Surrogate-model predictions for real and hypothetical materials (not calculations).

When the InxGa1−xAs (x = 0.6875)/GaxAl1−xP (x = 0.6875) interface, strained to InP (001) is calculated with ML-HSE06 + SOC (remark: this method failed a lab check), the band offset CBM(Ga0.6875Al0.3125P) − CBM(In0.6875Ga0.3125As) is 0.50 eV. When amorphous Sb–P–S (4 at.% Sb, 17 at.% P and 79 at.% S) is calculated with ML-r2SCAN with HSE06's shift (remark: a learned potential made the glass; this method failed a lab check), the estimated optical gap E_opt from Tauc extrapolation is 2.36 eV.